Estimated by a model fitted to DFT

estimated r2SCAN+rVV10 predicts that Fm-3m LaMg3(100) on Pbam Ti9Se2(100) has an interfacial work of separation of 2.25 J/m2.

estimated r2SCAN+rVV10 gives cubic NdHg(111) covered by cubic Cr₃Si(100) an interfacial work of separation of 2.89 J/m2.

estimated r2SCAN+rVV10 predicts that tetragonal NbRu(110) covered by orthorhombic NiGe(001) has an interfacial work of separation of 3.62 J/m2.

estimated r2SCAN+rVV10 gives cubic PtAl(110) covered by tetragonal NbP(103) an interfacial work of separation of 2.5 J/m2.

estimated r2SCAN+rVV10 gives Pnma Ca3SiO(001) on P-3m1 MgBr2(0001) an interfacial work of separation of 0.4 J/m2.

estimated r2SCAN+rVV10 gives cubic Rh₂P(100) covered by cubic VIr₃(110) an interfacial work of separation of 5.22 J/m2.

estimated r2SCAN+rVV10 predicts that tetragonal Mo₂N(101) covered by trigonal NiTe₂(0001) has an interfacial work of separation of 2.52 J/m2.

estimated r2SCAN+rVV10 gives monoclinic NdSe₂(102̄) covered by cubic FeNi₃(110) (remark: this method failed a lab check: work of separation) an interfacial work of separation of 2.46 J/m2.

estimated r2SCAN+rVV10 predicts that orthorhombic LaYO₃(100) covered by rhombohedral RbErO₂(0001) has an interfacial work of separation of 0.26 J/m2.

estimated r2SCAN+rVV10 predicts that hexagonal YSF(0001) covered by orthorhombic Pt₂Ge₃(001) (remark: this method failed a lab check: work of separation) has an interfacial work of separation of 0.58 J/m2.

estimated r2SCAN+rVV10 gives cubic TbTe(100) covered by monoclinic CuAl(001) an interfacial work of separation of 1.46 J/m2.

estimated r2SCAN+rVV10 gives rhombohedral Y₂C(0001) covered by hexagonal Co(0001) an interfacial work of separation of 3.41 J/m2.

estimated r2SCAN+rVV10 gives cubic V₃Si(100) covered by cubic Fe₃Al(100) an interfacial work of separation of 4.49 J/m2.

estimated r2SCAN+rVV10 gives Pm-3m TiIr3(100) on R-3m MoB2(10-14) an interfacial work of separation of 4.58 J/m2.

estimated r2SCAN+rVV10 predicts that P63/mmc Cd(0001) on Pnma GdAlO3(110) (remark: this method failed a lab check: work of separation) has an interfacial work of separation of 0.46 J/m2.

estimated r2SCAN+rVV10 predicts that hexagonal AlB₂(0001) covered by trigonal Ta₂C(011̄1) has an interfacial work of separation of 3.63 J/m2.